an ML model of a dielectric-dependent hybrid+SOC predicts that the β-Al<sub>0.75</sub>In<sub>0.5</sub>Ga<sub>0.75</sub>O<sub>3</sub>–β-(Al<sub>0.625</sub>Ga<sub>0.375</sub>)<sub>2</sub>O<sub>3</sub> heterointerface on a (010) β-Al<sub>1.5</sub>In<sub>0.5</sub>O<sub>3</sub> substrate (remark: this method failed a lab check) has a conduction band offset ΔE<sub>c</sub> (positive if lower in the first layer) of 1.37 eV.